1. LaScO3/La0.5Bi0.5GaO3 heterojunction on a (001) NdScO3 substrate: an ML model of a dielectric-dependent hybrid + spin-orbit coupling (remark: this method failed a lab check) conduction-band edge of La0.5Bi0.5GaO3 above that of LaScO3 -1.52 eV
2. Ba0.5Pb0.5ZrO3/LaAl0.25Sc0.75O3 on LaInO3(001): an ML model of a dielectric-dependent hybrid + spin-orbit coupling (remark: this method failed a lab check) conduction-band edge of LaAl0.25Sc0.75O3 above that of Ba0.5Pb0.5ZrO3 1.39 eV
3. β-Al0.75Ga1.25O3/β-AlIn0.5Ga0.5O3 on β-Al1.5Ga0.5O3(001): an ML model of a dielectric-dependent hybrid + spin-orbit coupling (remark: this method failed a lab check) conduction-band edge of β-AlIn0.5Ga0.5O3 above that of β-Al0.75Ga1.25O3 -0.71 eV
4. β-Al0.25In0.25Ga1.5O3/β-In0.25Ga1.75O3 heterojunction on a (010) β-Al0.75Ga1.25O3 substrate: an ML model of a dielectric-dependent hybrid + spin-orbit coupling (remark: this method failed a lab check) conduction-band edge of β-In0.25Ga1.75O3 above that of β-Al0.25In0.25Ga1.5O3 -0.24 eV
5. Sr0.5Pb0.5HfO3/LaScO3 heterojunction on a (001) Ba0.5Ca0.5Hf0.5Ti0.5O3 substrate: an ML model of a dielectric-dependent hybrid + spin-orbit coupling (remark: this method failed a lab check) conduction-band edge of LaScO3 above that of Sr0.5Pb0.5HfO3 1.43 eV
6. β-Al1.5Ga0.5O3/β-Al0.5In0.25Ga1.25O3 heterojunction on a (010) β-Al0.75In0.25GaO3 substrate: an ML model of a dielectric-dependent hybrid + spin-orbit coupling (remark: this method failed a lab check) conduction-band edge of β-Al0.5In0.25Ga1.25O3 above that of β-Al1.5Ga0.5O3 -1.25 eV
7. SrHf0.75Sn0.25O3/PbHf0.25Sn0.75O3 heterojunction on a (001) SrSn0.5Ti0.5O3 substrate: an ML model of a dielectric-dependent hybrid + spin-orbit coupling (remark: this method failed a lab check) conduction-band edge of PbHf0.25Sn0.75O3 above that of SrHf0.75Sn0.25O3 -2.13 eV
8. LaScO3/Y0.5Bi0.5GaO3 heterojunction on a (001) PbTiO3 substrate: an ML model of a dielectric-dependent hybrid + spin-orbit coupling (remark: this method failed a lab check) conduction-band edge of Y0.5Bi0.5GaO3 above that of LaScO3 -1.15 eV
9. PbTiO3/K0.5Na0.5NbO3 heterojunction on a (001) GdScO3 substrate: an ML model of a dielectric-dependent hybrid + spin-orbit coupling (remark: this method failed a lab check) conduction-band edge of K0.5Na0.5NbO3 above that of PbTiO3 -0.41 eV
10. PbSnO3/KTa0.5Nb0.5O3 heterojunction on a (001) KTa0.5Nb0.5O3 substrate: an ML model of a dielectric-dependent hybrid + spin-orbit coupling (remark: this method failed a lab check) conduction-band edge of KTa0.5Nb0.5O3 above that of PbSnO3 -0.37 eV
11. PbSnO3/LaScO3 heterojunction on a (001) YInO3 substrate: an ML model of a dielectric-dependent hybrid + spin-orbit coupling (remark: this method failed a lab check) conduction-band edge of LaScO3 above that of PbSnO3 2.58 eV
12. β-In0.5Ga1.5O3/β-Al0.75In0.5Ga0.75O3 heterojunction on a (010) β-Al1.25In0.25Ga0.5O3 substrate: an ML model of a dielectric-dependent hybrid + spin-orbit coupling (remark: this method failed a lab check) conduction-band edge of β-Al0.75In0.5Ga0.75O3 above that of β-In0.5Ga1.5O3 0.47 eV
13. LaInO3/PbZrO3 on Sr0.5Ca0.5Zr0.75Ti0.25O3(001): an ML model of a dielectric-dependent hybrid + spin-orbit coupling (remark: this method failed a lab check) conduction-band edge of PbZrO3 above that of LaInO3 -1.00 eV
14. KTaO3/La0.5Bi0.5GaO3 heterojunction on a (001) BaTiO3 substrate: an ML model of a dielectric-dependent hybrid + spin-orbit coupling (remark: this method failed a lab check) conduction-band edge of La0.5Bi0.5GaO3 above that of KTaO3 1.04 eV
15. PbSnO3/BaZr0.5Ge0.5O3 heterojunction on a (001) NdScO3 substrate: an ML model of a dielectric-dependent hybrid + spin-orbit coupling (remark: this method failed a lab check) conduction-band edge of BaZr0.5Ge0.5O3 above that of PbSnO3 2.29 eV
16. KTa0.75Sb0.25O3/Na0.5Ag0.5TaO3 heterojunction on a (001) SrTiO3 substrate: an ML model of a dielectric-dependent hybrid + spin-orbit coupling (remark: this method failed a lab check) conduction-band edge of Na0.5Ag0.5TaO3 above that of KTa0.75Sb0.25O3 0.12 eV
17. NaSbO3/AgTa0.75Sb0.25O3 heterojunction on a (001) LaGaO3 substrate: an ML model of a dielectric-dependent hybrid + spin-orbit coupling (remark: this method failed a lab check) conduction-band edge of AgTa0.75Sb0.25O3 above that of NaSbO3 1.28 eV
18. β-Al0.5Ga1.5O3/β-Al0.75In0.25GaO3 on β-Al0.75Ga1.25O3(001): an ML model of a dielectric-dependent hybrid + spin-orbit coupling (remark: this method failed a lab check) conduction-band edge of β-Al0.75In0.25GaO3 above that of β-Al0.5Ga1.5O3 0.00 eV
19. SrSnO3/Ba0.5Ca0.5SnO3 heterojunction on a (001) KTaO3 substrate: an ML model of a dielectric-dependent hybrid + spin-orbit coupling (remark: this method failed a lab check) conduction-band edge of Ba0.5Ca0.5SnO3 above that of SrSnO3 -0.29 eV
20. β-Al1.5In0.25Ga0.25O3/β-Al0.25In0.25Ga1.5O3 on β-Al0.5Ga1.5O3(001): an ML model of a dielectric-dependent hybrid + spin-orbit coupling (remark: this method failed a lab check) conduction-band edge of β-Al0.25In0.25Ga1.5O3 above that of β-Al1.5In0.25Ga0.25O3 -0.88 eV
21. β-Al1.25In0.25Ga0.5O3/β-Al1.5In0.5O3 on β-Ga2O3(−201): an ML model of a dielectric-dependent hybrid + spin-orbit coupling (remark: this method failed a lab check) conduction-band edge of β-Al1.5In0.5O3 above that of β-Al1.25In0.25Ga0.5O3 0.24 eV
22. LaScO3/La0.5Y0.5ScO3 heterojunction on a (001) LSAT substrate: an ML model of a dielectric-dependent hybrid + spin-orbit coupling (remark: this method failed a lab check) conduction-band edge of La0.5Y0.5ScO3 above that of LaScO3 0.11 eV
23. β-Al1.5Ga0.5O3/β-Al1.25In0.25Ga0.5O3 heterojunction on a (001) β-Ga2O3 substrate: an ML model of a dielectric-dependent hybrid + spin-orbit coupling (remark: this method failed a lab check) conduction-band edge of β-Al1.25In0.25Ga0.5O3 above that of β-Al1.5Ga0.5O3 -0.60 eV
24. β-Al1.25In0.5Ga0.25O3/β-Al0.75In0.25GaO3 heterojunction on a (001) β-Ga2O3 substrate: an ML model of a dielectric-dependent hybrid + spin-orbit coupling (remark: this method failed a lab check) conduction-band edge of β-Al0.75In0.25GaO3 above that of β-Al1.25In0.5Ga0.25O3 0.00 eV
25. La0.5Y0.5Ga0.25Sc0.75O3/LaScO3 on PbSnO3(001): an ML model of a dielectric-dependent hybrid + spin-orbit coupling (remark: this method failed a lab check) conduction-band edge of LaScO3 above that of La0.5Y0.5Ga0.25Sc0.75O3 -0.14 eV
26. β-Al0.75In0.25GaO3/β-Al1.25In0.5Ga0.25O3 heterojunction on a (−201) β-AlGaO3 substrate: an ML model of a dielectric-dependent hybrid + spin-orbit coupling (remark: this method failed a lab check) conduction-band edge of β-Al1.25In0.5Ga0.25O3 above that of β-Al0.75In0.25GaO3 0.06 eV
27. β-Al1.5In0.5O3/β-Ga2O3 on β-Al0.5Ga1.5O3(−201): an ML model of a dielectric-dependent hybrid + spin-orbit coupling (remark: this method failed a lab check) conduction-band edge of β-Ga2O3 above that of β-Al1.5In0.5O3 -0.96 eV
28. Ca0.5Pb0.5Zr0.75Ti0.25O3/Ba0.5Ca0.5Hf0.75Ge0.25O3 on Ba0.5Ca0.5Hf0.75Ge0.25O3(001): an ML model of a dielectric-dependent hybrid + spin-orbit coupling (remark: this method failed a lab check) conduction-band edge of Ba0.5Ca0.5Hf0.75Ge0.25O3 above that of Ca0.5Pb0.5Zr0.75Ti0.25O3 1.36 eV
29. Ca0.5Pb0.5SnO3/SrSnO3 heterojunction on a (001) SrTiO3 substrate: an ML model of a dielectric-dependent hybrid + spin-orbit coupling (remark: this method failed a lab check) conduction-band edge of SrSnO3 above that of Ca0.5Pb0.5SnO3 -0.40 eV
30. NaNbO3/SrZrO3 heterojunction on a (001) Ba0.5Sr0.5TiO3 substrate: an ML model of a dielectric-dependent hybrid + spin-orbit coupling (remark: this method failed a lab check) conduction-band edge of SrZrO3 above that of NaNbO3 2.19 eV
31. Ba0.5Pb0.5ZrO3/Sr0.5Pb0.5ZrO3 heterojunction on a (001) Na0.5Ag0.5Ta0.5Nb0.5O3 substrate: an ML model of a dielectric-dependent hybrid + spin-orbit coupling (remark: this method failed a lab check) conduction-band edge of Sr0.5Pb0.5ZrO3 above that of Ba0.5Pb0.5ZrO3 0.39 eV
32. KNb0.75Sb0.25O3/LaYO3 heterojunction on a (001) KNbO3 substrate: an ML model of a dielectric-dependent hybrid + spin-orbit coupling (remark: this method failed a lab check) conduction-band edge of LaYO3 above that of KNb0.75Sb0.25O3 3.81 eV